Surrogate-model predictions for materials that may not exist

## ErAs on ZnO(000-1)
ML-r²SCAN results
interfacial energy per unit area (γ_int): -2.1 J m⁻²